Estimated by a model fitted to DFT

formula, functional, remark, result
I4/mmm TiH2(101) on P63/mmc Tc(10-11), estimated r2SCAN+rVV10, -, work of interfacial separation 3.96 J/m2
tetragonal NbRu(101)/cubic LuPd(100), estimated r2SCAN+rVV10, -, work of interfacial separation 3.5 J/m2
cubic CdS(110)/tetragonal Ba2CaWO6(001), estimated r2SCAN+rVV10, -, work of interfacial separation 0.9 J/m2
Mo(110) deposited on rutile-type MgF2(101), estimated r2SCAN+rVV10, this method failed a lab check: a work of adhesion's change between two substrates, work of separation (WoS) 0.85 J/m2
tetragonal Ba2CaWO6(112)/tetragonal InGaP2(100) [zincblende (110)], estimated r2SCAN+rVV10, -, work of interfacial separation 0.97 J/m2
cubic Fe(110)/tetragonal Nb3Si2(100), estimated r2SCAN+rVV10, -, work of interfacial separation 4.36 J/m2
cubic TmMg(100)/orthorhombic Cu3Al(001), estimated r2SCAN+rVV10, -, work of interfacial separation 2.94 J/m2
tetragonal PtS(101)/cubic LiCl(100), estimated r2SCAN+rVV10, -, work of interfacial separation 0.6 J/m2
Fm-3m Al(111) on R-3m MgB9N(0001), estimated r2SCAN+rVV10, this method failed a lab check: work of separation, work of interfacial separation 2.45 J/m2
Pnnm InS(010) on R-3m TlBiS2(10-14), estimated r2SCAN+rVV10, -, work of interfacial separation 1.11 J/m2
orthorhombic Y3GaO6(110)/trigonal SrMg2N2(10-11), estimated r2SCAN+rVV10, -, work of interfacial separation 1.25 J/m2
cubic LuPd(110)/tetragonal NbP(101), estimated r2SCAN+rVV10, -, work of interfacial separation 3.12 J/m2
orthorhombic V2C(111)/tetragonal Mo5Si3(110), estimated r2SCAN+rVV10, -, work of interfacial separation 4.41 J/m2
hexagonal YGa2(0001)/trigonal PtSe2(0001), estimated r2SCAN+rVV10, -, work of interfacial separation 2.03 J/m2
hexagonal Mg(0001)/tetragonal Cu2CdSiTe4(001), estimated r2SCAN+rVV10, this method failed a lab check: work of separation, work of interfacial separation 0.67 J/m2
R-3m MoB2(10-14) on R-3m Ti8C5(0001), estimated r2SCAN+rVV10, -, work of interfacial separation 4.93 J/m2
tetragonal RuO2(110)/cubic Co(110), estimated r2SCAN+rVV10, -, work of interfacial separation 2.51 J/m2
Pm-3m HfRu(110) on P3121 Se(10-10), estimated r2SCAN+rVV10, this method failed a lab check: work of separation, work of interfacial separation 2.98 J/m2
P-6m2 NbN(10-10) on Fm-3m SrCl2(111), estimated r2SCAN+rVV10, this method failed a lab check: work of separation, work of interfacial separation 0.25 J/m2
Fm-3m CaF2(111) on P-3m1 CaMg2As2(10-11), estimated r2SCAN+rVV10, -, work of interfacial separation 0.47 J/m2
hexagonal MoC(10-10)/tetragonal AgInSe2(110), estimated r2SCAN+rVV10, this method failed a lab check: work of separation, work of interfacial separation 1.25 J/m2
orthorhombic HfSi2(010)/tetragonal ZrO2(100), estimated r2SCAN+rVV10, this method failed a lab check: work of separation, work of interfacial separation 2.67 J/m2
P21/c MoO2(100) on R-3m RbLuO2(0001), estimated r2SCAN+rVV10, this method failed a lab check: work of separation, work of interfacial separation 0.43 J/m2
Zr(0001) on Ta2O5(100) (B-type pentoxide structure), estimated r2SCAN+rVV10, this method failed a lab check: a work of adhesion's change between two substrates, work of separation (WoS) 3.08 J/m2